Estimated by a model fitted to DFT

ML-predicted HSE06 run on ferroelectric orthorhombic HfO2, complex of a missing hafnium atom and a sodium interstitial (v_Hf–Na_i) finished: association energy (isolated defects minus complex) for neutral pair from neutral constituents = 6.05 eV